compound, space group, case, method, remark, result
C20H19F, No. 2, -, ML-r2SCAN+rVV10, -, electron band mass 6 m_e
"amorphous La2O3-Al2O3-MgO (21.7 mol% Al2O3 and 11.3 mol% MgO, balance La2O3)", -, -, ML-r2SCAN with HSE06's shift, a learned potential made the glass; this method failed a lab check, predicted E_Tauc 5.2 eV
amorphous SiO2/HfO2 interface modified by an oxide layer of 50 at.% Mg and 50 at.% Pa on a cation basis, -, -, ML-r²SCAN, a learned potential made the glass; this method failed a lab check; the HfO2 is largely crystalline, ΔVt -0.19 V
amorphous SiO2/HfO2 interface modified by an oxide layer of 75 at.% Pb and 25 at.% Nb on a cation basis, -, -, ML-r²SCAN, a learned potential made the glass; this method failed a lab check; the HfO2 is largely crystalline, ΔVt -0.73 V
amorphous Si0.36Al0.33Sr0.31O1.35N0.12, -, -, ML-r²SCAN, a learned potential made the glass, low-frequency dielectric constant 9
Ge in Co at 400 K, -, -, ML-r²SCAN, -, ΔG_seg at grain boundaries -0.3 eV
FeNb2Ge2, Cm, (110) surface, ML-r²SCAN, -, specific surface energy 1.8 J/m2
(110)-oriented Ca3InBi2N surface, No. 71, -, ML-r2SCAN+rVV10, -, specific surface energy 0.7 J/m2